Neural-network predictions for known or invented materials.

amorphous Si55Ti29B16 oxide by ML-r2SCAN+rVV10 (remark: a learned potential made the glass) → elastic modulus (E) 58 GPa
amorphous Ta0.69Y0.31O2.19 by ML-r2SCAN+rVV10 (remark: a learned potential made the glass) → elastic modulus (E) 98 GPa
amorphous In0.08Ge0.07Te0.04S0.81 by ML-r2SCAN+rVV10 (remark: a learned potential made the glass) → elastic modulus (E) 15.2 GPa
amorphous In0.12Ag0.1Te0.78 by ML-r2SCAN+rVV10 (remark: a learned potential made the glass) → elastic modulus (E) 25.7 GPa
amorphous HfYOxNy (Hf:Y = 70:30, O:N = 74:26) by ML-r2SCAN+rVV10 (remark: a learned potential made the glass) → elastic modulus (E) 141 GPa
amorphous C0.12N0.25Te0.63 (ρ = 2.655 g/cm³) by ML-r2SCAN+rVV10 (remark: a learned potential made the glass) → elastic modulus (E) 46.4 GPa
amorphous Si0.93Hf0.07O2 by ML-r2SCAN+rVV10 (remark: a learned potential made the glass) → elastic modulus (E) 69 GPa
amorphous Al0.52Sn0.35In0.13O1.675 by ML-r2SCAN+rVV10 (remark: a learned potential made the glass) → elastic modulus (E) 144 GPa
amorphous Mo0.15Ti0.15W0.13B0.57 by ML-DFT (r2SCAN) (remark: a learned potential made the glass; the modulus is about 15% above a fully relaxed glass's) → elastic modulus (E) 284 GPa
amorphous Zr0.65Y0.35O1.825 by ML-r2SCAN+rVV10 (remark: a learned potential made the glass) → elastic modulus (E) 132 GPa
amorphous SiBOxNy (Si:B = 54:46, O:N = 59:41) by ML-r2SCAN+rVV10 (remark: a learned potential made the glass) → elastic modulus (E) 95 GPa
amorphous Zr88Hf12 oxynitride with 11% N by ML-r2SCAN+rVV10 (remark: a learned potential made the glass) → elastic modulus (E) 145 GPa
amorphous Y0.43Hf0.31Mg0.26O1.525 by ML-r2SCAN+rVV10 (remark: a learned potential made the glass) → elastic modulus (E) 126 GPa
amorphous Zr78Co7Ta8Mo7 by ML-DFT (r2SCAN) (remark: a learned potential made the glass; the modulus is about 15% above a fully relaxed glass's) → elastic modulus (E) 69 GPa
amorphous Ge0.24Sb0.14Te0.08Se0.54 by ML-r2SCAN+rVV10 (remark: a learned potential made the glass) → elastic modulus (E) 18.6 GPa
amorphous Hf88Mg12 oxynitride with 14% N by ML-r2SCAN+rVV10 (remark: a learned potential made the glass) → elastic modulus (E) 154 GPa
W0.64Co0.18Ti0.1Al0.08 glass by ML-DFT (r2SCAN) (remark: a learned potential made the glass; the modulus is about 15% above a fully relaxed glass's) → elastic modulus (E) 190 GPa
amorphous Si48B34Zr10Sr8 oxide by ML-r2SCAN+rVV10 (remark: a learned potential made the glass) → elastic modulus (E) 52.5 GPa
amorphous Ta0.54Hf0.29Ti0.11Nb0.06O2.3 by ML-r2SCAN+rVV10 (remark: a learned potential made the glass) → elastic modulus (E) 105 GPa
amorphous As4Ga63Te33 by ML-r2SCAN+rVV10 (remark: a learned potential made the glass) → elastic modulus (E) 49.8 GPa
amorphous B–N–H (49 at.% B, 43 at.% N and 8 at.% H, ρ = 2.924 g/cm³) by ML-r2SCAN+rVV10 (remark: a learned potential made the glass) → elastic modulus (E) 475 GPa
amorphous Ti51B39La10 oxide by ML-r2SCAN+rVV10 (remark: a learned potential made the glass) → elastic modulus (E) 88 GPa
amorphous Ge0.13Si0.2As0.19Se0.48 by ML-r2SCAN+rVV10 (remark: a learned potential made the glass) → elastic modulus (E) 20.4 GPa
amorphous C0.49Si0.33N0.18 (ρ = 3.153 g/cm³) by ML-r2SCAN+rVV10 (remark: a learned potential made the glass) → elastic modulus (E) 339 GPa
amorphous Hf0.05C0.95 (ρ = 3.262 g/cm³) by ML-r2SCAN+rVV10 (remark: a learned potential made the glass) → elastic modulus (E) 687 GPa
amorphous Ta0.88Te0.12O2.44 by ML-r2SCAN+rVV10 (remark: a learned potential made the glass) → elastic modulus (E) 86 GPa
amorphous In0.74Ga0.17Al0.09O1.5 by ML-r2SCAN+rVV10 (remark: a learned potential made the glass) → elastic modulus (E) 111 GPa
amorphous Ga0.83Mg0.11Sn0.06O1.475 by ML-r2SCAN+rVV10 (remark: a learned potential made the glass) → elastic modulus (E) 121 GPa
amorphous As11S78Se11 by ML-r2SCAN+rVV10 (remark: a learned potential made the glass) → elastic modulus (E) 10.6 GPa
amorphous Ti44Nb29Al17La10 oxide by ML-r2SCAN+rVV10 (remark: a learned potential made the glass) → elastic modulus (E) 105 GPa
amorphous As78In15W7 oxide by ML-r2SCAN+rVV10 (remark: a learned potential made the glass) → elastic modulus (E) 48.7 GPa
amorphous Ge0.2Te0.24S0.56 by ML-r2SCAN+rVV10 (remark: a learned potential made the glass) → elastic modulus (E) 15.4 GPa